ML-r2SCAN with HSE06 band edges gives the HfRu/SiGe(100) interface (remark: this method failed a lab check) a Schottky barrier to the conduction band of 0.55 eV.
ML-r2SCAN with HSE06 band edges predicts that RhSn2 on diamond(111) (remark: this method failed a lab check) has a Schottky barrier to the conduction band of 4.18 eV.
ML-r2SCAN with HSE06 band edges predicts that the Ca3Au/3C-SiC(100) interface (remark: this method failed a lab check) has a Schottky barrier to the conduction band of 0.52 eV.
ML-r2SCAN with HSE06 band edges predicts that the LuSi/Ge(110) interface (remark: this method failed a lab check) has a Schottky barrier to the conduction band of 0.50 eV.
ML-r2SCAN with HSE06 band edges gives the CoAl/H-terminated diamond(100) interface (remark: this method failed a lab check) a Schottky barrier to the conduction band of 4.87 eV.
ML-r2SCAN with HSE06 band edges predicts that the OsB2/AlAs(001) interface (remark: this method failed a lab check) has a Schottky barrier to the conduction band of 0.78 eV.
ML-r2SCAN with HSE06 band edges predicts that YSe on Si(111), with segregated Zr (remark: this method failed a lab check) has a Schottky barrier to the conduction band of 0.45 eV.
ML-r2SCAN with HSE06 band edges predicts that Rh2P on Cd2SeTe(001) (remark: this method failed a lab check) has a Schottky barrier to the conduction band of 0.18 eV.
ML-r2SCAN with HSE06 band edges gives the WN/BAs(001) interface (remark: this method failed a lab check) a Schottky barrier to the conduction band of 1.20 eV.
ML-r2SCAN with HSE06 band edges predicts that the Pt3Ga/In2AsP(001) interface (remark: this method failed a lab check) has a Schottky barrier to the conduction band of 0.09 eV.
ML-r2SCAN with HSE06 band edges predicts that the ScCo/O-terminated diamond(100) interface (remark: this method failed a lab check) has a Schottky barrier to the conduction band of 3.76 eV.
ML-r2SCAN with HSE06 band edges gives VN on InGaP2(001) (remark: this method failed a lab check) a Schottky barrier to the conduction band of 0.91 eV.